Surrogate-model predictions

ML-estimated r²SCAN+rVV10 predicts that Sn (100)/MnP-structured PdSi (011) (remark: this method has passed no lab check, and failed one on pairs that react) has a work of separation of 1.55 J/m².
ML-estimated r²SCAN+rVV10 predicts that P4/mmm CuAu(101) on I4/mmm HfH2(101) has a work of separation of 2.48 J/m².
ML-estimated r²SCAN+rVV10 gives R-3m CuInO2(01-12) on I4/mmm Ca4P2O(001) a work of separation of 1.22 J/m².
ML-estimated r²SCAN+rVV10 predicts that hexagonal Tc (0001) on cubic GaAs (110) (remark: this method failed a lab check: work of separation) has a work of separation of 2.32 J/m².
ML-estimated r²SCAN+rVV10 gives Rh (001)/matlockite-structured LaOCl (001) (remark: this method failed a lab check: a work of adhesion's change between two substrates) a work of separation of 0.89 J/m².
ML-estimated r²SCAN+rVV10 predicts that B27-TiB (001) on hexagonal Sm (0001) has a work of separation of 3.23 J/m².
ML-estimated r²SCAN+rVV10 predicts that hexagonal YGa2 (11-20) on tetragonal K2PtCl4 (100) (remark: this method failed a lab check: work of separation) has a work of separation of 0.36 J/m².
ML-estimated r²SCAN+rVV10 gives Cmcm ZrGe2(021) on Fm-3m BaF2(111) (remark: this method failed a lab check: work of separation) a work of separation of 0.46 J/m².
ML-estimated r²SCAN+rVV10 gives tetragonal TaTe4 (100) on trigonal ZrTe2 (0001) a work of separation of 0.26 J/m².
ML-estimated r²SCAN+rVV10 predicts that cubic LaMg2 (111) on fcc Rh (111) has a work of separation of 3.94 J/m².
ML-estimated r²SCAN+rVV10 gives P63/mmc V2AlC(0001) on P-6m2 ZrTe(11-20) a work of separation of 2.91 J/m².
ML-estimated r²SCAN+rVV10 gives Li(110) on WSi2(110) (molybdenum disilicide structure) (remark: this method has passed no lab check, and failed one on pairs that react) a work of separation of 1.98 J/m².
ML-estimated r²SCAN+rVV10 predicts that rhombohedral PdCoO2 (0001) on rhombohedral Y2C (0001) has a work of separation of 6.38 J/m².
ML-estimated r²SCAN+rVV10 gives tetragonal Zr5Te4 (110) on marcasite-type CuSe2 (001) a work of separation of 1.35 J/m².
ML-estimated r²SCAN+rVV10 predicts that tetragonal YB4 (100) on rhombohedral KYS2 (0001) (remark: this method failed a lab check: work of separation) has a work of separation of 1.1 J/m².
ML-estimated r²SCAN+rVV10 gives tetragonal Ta2Ni (110) on hcp Os (10-11) a work of separation of 6.57 J/m².
ML-estimated r²SCAN+rVV10 predicts that cubic MgAl2O4 (111) on cubic CeO2 (110) has a work of separation of 2.96 J/m².
ML-estimated r²SCAN+rVV10 gives P42/mnm IrO2(100) on R-3m Bi(01-15) a work of separation of 1.48 J/m².
ML-estimated r²SCAN+rVV10 gives Ga (010)/wolframite-structured MgWO4 (010) (remark: this method failed a lab check: a work of adhesion's change between two substrates) a work of separation of 0.3 J/m².
ML-estimated r²SCAN+rVV10 predicts that I41md TaP(103) on Fd-3m MgCu2(110) has a work of separation of 2.48 J/m².
ML-estimated r²SCAN+rVV10 gives rock-salt HgPo (110) on tetragonal BaTiO3 (210) (remark: this method failed a lab check: work of separation) a work of separation of 0.8 J/m².
ML-estimated r²SCAN+rVV10 gives tetragonal NbAs (001) on γ′-Cu3Al (100) a work of separation of 3.95 J/m².
ML-estimated r²SCAN+rVV10 gives 1:2 ordered perovskite Ba3MgNb2O9 (10-12) on cubic GeTe (100) a work of separation of 0.74 J/m².
ML-estimated r²SCAN+rVV10 predicts that Pm-3m SrZrO3(100) on I-42d CdGeAs2(100) has a work of separation of 1.19 J/m².
ML-estimated r²SCAN+rVV10 predicts that hexagonal Hf5Al3N (10-10) on hexagonal PtSb (10-10) has a work of separation of 2.71 J/m².
ML-estimated r²SCAN+rVV10 predicts that Al3Sc (111)/C (111) (diamond type) (remark: this method failed its lab check) has a work of separation of 1.24 J/m².
ML-estimated r²SCAN+rVV10 gives P-43m Cu3VSe4(100) on I-42m Cu2ZnGeSe4(001) a work of separation of 0.96 J/m².
ML-estimated r²SCAN+rVV10 predicts that tetragonal ZrH2 (112) on L21 Co2FeAl (110) has a work of separation of 2.76 J/m².
ML-estimated r²SCAN+rVV10 gives orthorhombic Ta5B6 (010) on δ-Ni2Si (100) a work of separation of 5.19 J/m².
ML-estimated r²SCAN+rVV10 predicts that Fm-3m TiC(100) on P-3m1 NiTe2(0001) has a work of separation of 0.65 J/m².
ML-estimated r²SCAN+rVV10 predicts that L12 NbRh3 (110) on orthorhombic Ca3AsN (100) (remark: this method failed a lab check: work of separation) has a work of separation of 2.39 J/m².
ML-estimated r²SCAN+rVV10 predicts that cubic V3Sn (111) on hexagonal Al5C3N (0001) (remark: this method failed a lab check: work of separation) has a work of separation of 2.62 J/m².